Task: estimate the ML-r²SCAN result for rhombohedral TlF3 (R-3c, #167) (remark: without LO-TO splitting).
Answer: highest zone-center phonon 519 cm⁻¹

Task: estimate the ML-r²SCAN result for Va_Ag[0] in monoclinic Ag2CsPS4 (P2_1, #4) (Ag-rich regime).
Answer: formation energy 0.69 eV

Q: What does ML-r²SCAN give for rhombohedral Pt8In7YLa4 (R3m, #160)?
A: The plasma frequency is 3.20 eV.

Q: What does ML-r2SCAN with HSE06 band edges give for NbPtSi on 4H-SiC(000-1) (remark: this method failed a lab check)?
A: The electron barrier is 1.11 eV.

Q: What does ML-HSE06+SOC give for the junction between InAlP (In content 37.5%) and AlGaAs (Al content 87.5%), pseudomorphic on GaAs0.5625P0.4375(001) (remark: this method failed a lab check)?
A: The hole barrier from the first layer into the second is -0.40 eV.

Task: estimate the ML-r2SCAN+rVV10 result for CrGeTe3 (2L) (remark: this method failed a lab check).
Answer: work of separation 0.286 J/m²

Task: estimate the ML-r2SCAN+rVV10 with HSE06 band edges result for the Nb(110)/LaPO4(010) interface.
Answer: electron barrier 2.78 eV

Q: What does ML-r²SCAN give for HfZr2C3 (Immm)?
A: The shear modulus is 183 GPa.